Compound & Method & Interface energy [J/m²] \\
\hline
Co on ZnTe(001) & ML-r2SCAN & 2.15 \\
Er5Si3–Si(110) interface, with segregated O & ML-r2SCAN & -1.12 \\
ScSb–GaAs(110) interface & ML-r2SCAN & 0.28 \\
MoSi2–AlGaN2(000-1) interface & ML-r2SCAN & 1.95 \\
Gd5Si3–InAlAs2(110) interface & ML-r2SCAN & -0.85 \\
Ti3Rh5 on diamond(111) & ML-r2SCAN & 3.48 \\
VIr–InGaAs2(001) interface & ML-r2SCAN & 1.19 \\
Ag3Sb–Ga2AsSb(110) interface & ML-r2SCAN & 0.52 \\